| formula | space group | functional | ρλ [×10⁻¹⁶ Ω m²] |
|---|---|---|---|
| LaNi5P3 | Cmcm | ML-r2SCAN meta-GGA | 20.0 |
| Dy3Co2Ga9 | Immm | ML-r2SCAN meta-GGA | 38.6 |